a-SiAsSe (atomic ratio Si:As:Se = 22:18:60) / ML-r2SCAN+rVV10 (remark: a learned potential made the glass) / volumetric mass density: 3.61 g cm⁻³
a-GeSeS (atomic ratio Ge:Se:S = 14:51:35) / ML-r2SCAN+rVV10 (remark: a learned potential made the glass) / volumetric mass density: 3.46 g cm⁻³